Approximate values: calculated results with some random noise added.

For aluminum diffusing interstitially in zinc-blende boron nitride (F-43m, q=+1) (remark: At the highest saddle the closed shell isn't the lowest electronic state), we find the approximate hybrid DFT (HSE06) migration barrier (in all three dimensions) to be 4.50 eV.
Result for zinc diffusing interstitially in diamond-cubic germanium (Fd-3m, q=+2), approximate DFT (r2SCAN) level, migration barrier (in all three dimensions): 0.08 eV.
Using approximate hybrid DFT (HSE06), we find that the migration barrier (within the (0 0 1) plane) for vanadium diffusing interstitially in hexagonal lanthanum(III) oxide (P-3m1, q=+2, unpaired electrons: 3) (remark: The lowest form's or the saddle's largest moves, in the smaller cell and then in HSE06, add up to over 0.8 Å, so HSE06's value is less sure) is about 1.8 eV.
The approximate DFT (r2SCAN) prediction for the migration barrier (in all three dimensions) of ruthenium diffusing interstitially in zinc-blende gallium(III) phosphide (F-43m, q=+2) (remark: At the highest saddle the closed shell isn't the lowest electronic state; If the spin changes on the way, to 2 unpaired electrons, the barrier in r2SCAN in the smaller cell could be as low as 1.57 eV) is about 1.81 eV.
Turning to diffusion of arsenic-site phosphorus via arsenic vacancies in zinc-blende gallium(III) arsenide (F-43m, q=-1), the approximate hybrid DFT (HSE06) migration barrier (in all three dimensions) amounts to 2.6 eV.
Approximate hybrid DFT (HSE06) predicts the migration barrier (within the (0 0 1) plane) for lanthanum diffusing interstitially in hexagonal boron nitride (P63/mmc, q=+3) to be 0.6 eV.
In the approximate DFT (r2SCAN) description of diffusion of sulfur-site nitrogen via sulfur vacancies in bulk 2H-molybdenum(IV) sulfide (P63/mmc, q=-1, unpaired electrons: 2), the migration barrier (within the (0 0 1) plane) is about 3.2 eV.
Checked the approximate hybrid DFT (HSE06) migration barrier (in all three dimensions) for indium diffusing interstitially in garnet Y3Al5O12 (Ia-3d, q=+1) and got about 0.6 eV.
Turning to chromium diffusing interstitially in orthorhombic disilicon dinitride oxide (Cmc21, q=+1, unpaired electrons: 5), the approximate DFT (r2SCAN) migration barrier (along [0 0 1]) amounts to 0.2 eV.
Within the approximate DFT (r2SCAN) approximation, the migration barrier (within the (0 0 1) plane) for H migration by the interstitial mechanism in SiC (P63mc, 4H, charge -1) takes the value about 1.73 eV.
With approximate hybrid DFT (HSE06), the migration barrier (in all three dimensions) for C migration by the interstitial mechanism in Si2N2O (Cmc21, orthorhombic, charge 0) (remark: At the highest saddle the closed shell isn't the lowest electronic state) is about 3.94 eV.
Approximate DFT (r2SCAN) predicts the migration barrier (within the (0 0 1) plane) for tungsten diffusing interstitially in rutile stannic oxide (P42/mnm, q=+6) (remark: r2SCAN's barrier changed by -0.32 eV from the smaller supercell to the larger, so it may not be converged in the cell's size; In r2SCAN another form that isn't compact lies up to 0.2 eV below the one that the barrier counts from; The lowest form's or the saddle's largest moves, in the smaller cell and then in HSE06, add up to over 0.8 Å, so HSE06's value is less sure) to be 1.36 eV.
Our approximate hybrid DFT (HSE06) estimate of the migration barrier (in all three dimensions) for Se migration by the vacancy mechanism in ZnTe (F-43m, zinc-blende, on Te's site, paired with a vacancy of Te, charge +2) is about 1.4 eV.
At the approximate DFT (r2SCAN) level, the migration barrier (in all three dimensions) for O migration by the interstitial mechanism in NiSi2 (Fm-3m, fluorite-type) is 0.87 eV.
